Estimates, from a fitted model

Columns: ML-estimated C44 [GPa]; ML-estimated atomic volume [Å³]; ML-estimated heat of formation [eV/atom]; ML-estimated thermal conductivity [W/mK]; ML-estimated highest optical phonon frequency [cm⁻¹]
Ge0.08P1.92Ir, 120, 15.13, -0.69, 20.7, 530
RbInO2, 40, 15.44, -1.8, 4.19, 490
Zn0.74Fe0.18Mg0.08Al1.8905Sm0.0995O4, 130, 9.78, -3.1, 6.0, 830
Hf0.9Ta0.1, 52, 21.9, -0.05, 14.4, 150
Fe9Co10Au, 120, 11.92, -0.07, 90, 290
Cs3Se3P, 6.8, 38.6, -1.1, 0.51, 380
K3RbPtBr4Cl2, 6.8, 31.9, -1.6, 0.464, 270
Cu2SI6, 10, 33.8, -0.11, 1.01, 300
FeBr3O9, 17, 14.77, -0.25, 2.47, 890
Sn3Sb4, 29, 29.5, -0.06, 17.9, 150
ZrFe, 55, 16.30, -0.19, 45.9, 220
HgBr0.2Cl0.8, 9, 27.8, -0.65, 0.448, 280
Ca2HoZn2, 21, 28.4, -0.28, 28.6, 190
cubic EuSi0.88Nb0.12Cl3 (#221), 12, 26.5, -2.0, 0.98, 430
Sr2.99Mg0.01Fe1.98Ga0.02Si3O12, 64, 12.17, -3.0, 5.1, 970
CaNiB9, 130, 8.79, -0.33, 29.5, 1100